1. LaC$_{2}$/α-Ga$_{2}$O$_{3}$ (11-20) interface: ML-r²SCAN with HSE06 band edges (remark: this method failed a lab check) φ$_{Bn}$ 0.28 eV
2. ScPd/Si (111) interface, with Sn segregation: ML-r²SCAN with HSE06 band edges (remark: this method failed a lab check) φ$_{Bn}$ 0.29 eV
3. VIr$_{3}$/H-terminated diamond (001) interface: ML-r²SCAN with HSE06 band edges (remark: this method failed a lab check) φ$_{Bn}$ 4.76 eV
4. Zr$_{2}$Ni/GaN (10-10) interface: ML-r²SCAN with HSE06 band edges (remark: this method failed a lab check) φ$_{Bn}$ 0.72 eV
5. HfGa$_{3}$/SiGe (110) interface: ML-r²SCAN with HSE06 band edges (remark: this method failed a lab check) φ$_{Bn}$ 0.64 eV
6. PtGe2 on α-Ga2O3(0001): ML-r²SCAN with HSE06 band edges (remark: this method failed a lab check) φ$_{Bn}$ 1.38 eV
7. Ti3Au on 3C-SiC(001): ML-r²SCAN with HSE06 band edges (remark: this method failed a lab check) φ$_{Bn}$ 0.23 eV
8. ScPt3 on H-terminated diamond(110): ML-r²SCAN with HSE06 band edges (remark: this method failed a lab check) φ$_{Bn}$ 4.91 eV